Predictions of a model fitted to DFT for materials that may not exist.

Within ML-r2SCAN+rVV10, CrSb3S8 (space group R-3m, #166) (remark: without LO-TO splitting) is found to have a top optical phonon of 343 cm-1.
Y4Hf9Cr3Fe4Co54 (space group P42/n, #86) was studied in ML-r2SCAN (remark: without LO-TO splitting), where its top optical phonon equals 335 cm-1.
NaBaAlWO6 (space group P63mc, #186) was studied in ML-r2SCAN (remark: without LO-TO splitting), where its top optical phonon equals 918 cm-1.
NiAl3 (space group Cmcm, #63) was studied in ML-r2SCAN (remark: without LO-TO splitting), where its top optical phonon equals 391 cm-1.
CaCdTe2 (space group P3m1, #156) was studied in ML-r2SCAN+rVV10 (remark: without LO-TO splitting), where its top optical phonon equals 197 cm-1.
Within ML-r2SCAN+rVV10, ordered Mg0.75Zn0.25S (space group P-43m, #215) (remark: without LO-TO splitting) is found to have a top optical phonon of 356 cm-1.
TiMo2Se6 (space group P3m1) was studied in ML-r2SCAN+rVV10 (remark: without LO-TO splitting), where its top optical phonon equals 370 cm-1.
Within ML-r2SCAN, H25C26S3N7 (space group Fm-3m, #225) (remark: without LO-TO splitting) is found to have a top optical phonon of 3505 cm-1.
Within ML-r2SCAN, Ba2Ge7N7Cl10F13 (space group P-1, #2) (remark: without LO-TO splitting) is found to have a top optical phonon of 1829 cm-1.
Mg3In4Pb12Se9O12 (space group P2, #3) was studied in ML-r2SCAN+rVV10 (remark: without LO-TO splitting), where its top optical phonon equals 571 cm-1.
Within ML-r2SCAN+U, Mg5Cr2W6O23 (space group P2/m, #10) (remark: without LO-TO splitting) is found to have a top optical phonon of 864 cm-1.
Li2CrVO4 (space group I-4m2, #119) was studied in ML-r2SCAN+U (remark: without LO-TO splitting), where its top optical phonon equals 638 cm-1.
TiVSe4 (space group P2/m) was studied in ML-r2SCAN+rVV10 (remark: without LO-TO splitting), where its top optical phonon equals 312 cm-1.
Within ML-r2SCAN+U, Bi2Ni2O5 (space group P2, #3) (remark: without LO-TO splitting) is found to have a top optical phonon of 620 cm-1.
Within ML-r2SCAN, NdAl3(BO3)4 (space group R32, #155) (remark: without LO-TO splitting) is found to have a top optical phonon of 1358 cm-1.
Lu7BiTa8O32 (space group C2, #5) was studied in ML-r2SCAN (remark: without LO-TO splitting), where its top optical phonon equals 843 cm-1.